cubic Hg3BeTe4 (P-43m), tellurium-on-mercury antisite defect (Te_Hg) by ML-r2SCAN+rVV10 with HSE06 band edges (remark: further charges may be stable) → ε(0/-) − Ev 0.89 eV
amorphous Si18Te46Se36 by ML-r2SCAN+rVV10 (remark: a learned potential made the glass) → elastic modulus 14.7 GPa